Crystal  Space group  Theory  r2SCAN-BTE orientationally averaged lattice thermal conductivity at 300 K in the isotopically pure limit [W/(m·K)]
tetragonal AgCd2AlTe4  I-42m  ML-r2SCAN+rVV10  2.06